Surrogate-model predictions

cubic LiZn (111) on top of hexagonal Pt2Ge (10-10) by estimated r²SCAN+rVV10 => work per unit area to separate the interface into two free surfaces 2.8 J/m²
cubic HoTl (110) on top of hexagonal Mg (0001) by estimated r²SCAN+rVV10 => work per unit area to separate the interface into two free surfaces 1.5 J/m²
Fd-3m LiGa(111) on R-3m PtCoO2(0001) by estimated r²SCAN+rVV10 => work per unit area to separate the interface into two free surfaces 3.9 J/m²
Zr(0001) on Ti-ended Ti2AlC(0001) (211 MAX structure) by estimated r²SCAN+rVV10 (remark: this method has passed no lab check, and failed one on pairs that react) => reversible work per unit area to separate the interface into two free surfaces 4 J/m²
Pnma PbBr2(100) on P63mc AlN(10-10) by estimated r²SCAN+rVV10 => work per unit area to separate the interface into two free surfaces 0.7 J/m²
LiGaO2 (010) with a Sr (001) overlayer by estimated r²SCAN+rVV10 (remark: this method failed a lab check: a work of adhesion's change between two substrates) => reversible work per unit area to separate the interface into two free surfaces 1.6 J/m²
F-43m ZnSe(110) on Fd-3m ZnAl2O4(100) by estimated r²SCAN+rVV10 => work per unit area to separate the interface into two free surfaces 1.8 J/m²
cubic Nb3Ge (100) on top of rhombohedral LiPb (01-12) by estimated r²SCAN+rVV10 => work per unit area to separate the interface into two free surfaces 2 J/m²
hexagonal Mg (10-10) on top of orthorhombic BaAg2 (011) by estimated r²SCAN+rVV10 => work per unit area to separate the interface into two free surfaces 1.1 J/m²
orthorhombic Zr2Se (100) on top of orthorhombic Cs2Se3 (110) by estimated r²SCAN+rVV10 (remark: this method failed a lab check: work of separation) => work per unit area to separate the interface into two free surfaces 1.4 J/m²
cubic Nb (111) on top of hexagonal TaB2 (0001) by estimated r²SCAN+rVV10 => work per unit area to separate the interface into two free surfaces 5.6 J/m²
hexagonal Ni3N (0001) on top of cubic YRh2 (111) by estimated r²SCAN+rVV10 => work per unit area to separate the interface into two free surfaces 3.9 J/m²
monoclinic TaSb2 (001) on top of orthorhombic ZrGe (010) by estimated r²SCAN+rVV10 => work per unit area to separate the interface into two free surfaces 2.9 J/m²
cubic Nb3Te (100) on top of cubic MgPd (110) by estimated r²SCAN+rVV10 => work per unit area to separate the interface into two free surfaces 2.4 J/m²
Fm-3m Rh(100) on Pbca PdSe2(001) by estimated r²SCAN+rVV10 (remark: this method failed a lab check: work of separation) => work per unit area to separate the interface into two free surfaces 2.2 J/m²
CoAl(110) on PbF2(111) (fluorite structure) by estimated r²SCAN+rVV10 (remark: this method failed a lab check: a work of adhesion's change between two substrates) => reversible work per unit area to separate the interface into two free surfaces 1.1 J/m²
cubic Nb (110) on top of monoclinic Nb2O5 (100) by estimated r²SCAN+rVV10 (remark: this method failed a lab check: work of separation) => work per unit area to separate the interface into two free surfaces 3.6 J/m²
orthorhombic V3B4 (001) on top of cubic C (111) by estimated r²SCAN+rVV10 (remark: this method failed a lab check: work of separation) => work per unit area to separate the interface into two free surfaces 6.1 J/m²
orthorhombic ScGe (010) on top of hexagonal Ru (0001) by estimated r²SCAN+rVV10 => work per unit area to separate the interface into two free surfaces 3.3 J/m²
Fm-3m NdS(100) on R-3c InBO3(10-14) by estimated r²SCAN+rVV10 (remark: this method failed a lab check: work of separation) => work per unit area to separate the interface into two free surfaces 1.6 J/m²
R-3m LiPb(10-11) on P4/mbm Hf3Ge2(110) by estimated r²SCAN+rVV10 => work per unit area to separate the interface into two free surfaces 2.2 J/m²
I4/mmm WSi2(001) on P4/mmm TiAl(001) by estimated r²SCAN+rVV10 => work per unit area to separate the interface into two free surfaces 5 J/m²
cubic Fe (100) on top of tetragonal PtS (101) by estimated r²SCAN+rVV10 (remark: this method failed a lab check: work of separation) => work per unit area to separate the interface into two free surfaces 2.5 J/m²
Pm-3m LaZn(110) on P4/nmm ZrS(001) by estimated r²SCAN+rVV10 => work per unit area to separate the interface into two free surfaces 1.3 J/m²
Pm-3m TiRu(100) on I4/m Ti4O5(001) by estimated r²SCAN+rVV10 => work per unit area to separate the interface into two free surfaces 3.5 J/m²
orthorhombic PdSi (101) on top of hexagonal ThNi2 (0001) by estimated r²SCAN+rVV10 => work per unit area to separate the interface into two free surfaces 3.5 J/m²
cubic CoSi (110) on top of hexagonal Mg (0001) by estimated r²SCAN+rVV10 => work per unit area to separate the interface into two free surfaces 1.9 J/m²
Pm-3n Nb3Te(111) on R-3m Y2C(0001) by estimated r²SCAN+rVV10 => work per unit area to separate the interface into two free surfaces 2.2 J/m²
Ima2 Ba2In2O5(100) on I-4 ZnIn2Te4(100) by estimated r²SCAN+rVV10 => work per unit area to separate the interface into two free surfaces 1.3 J/m²
I4/mcm CoSn2(101) on P4/nmm Ba2OTe(001) by estimated r²SCAN+rVV10 (remark: this method failed a lab check: work of separation) => work per unit area to separate the interface into two free surfaces 0.4 J/m²
monoclinic Pt6Si5 (001) on top of cubic ThP (100) by estimated r²SCAN+rVV10 => work per unit area to separate the interface into two free surfaces 2.3 J/m²
hexagonal NbN (10-10) on top of orthorhombic Mg2SiO4 (101) by estimated r²SCAN+rVV10 (remark: this method failed a lab check: work of separation) => work per unit area to separate the interface into two free surfaces 1.4 J/m²